ML-r²SCAN predicts that CaNiCo₂(021) surface (space group Cmcm, no. 63) has a surface energy σ of 1.28 J/m². ML-r²SCAN gives LaRh₃Pt₂(101̄0) surface (space group P6/mmm, no. 191) a surface energy σ of 1.82 J/m².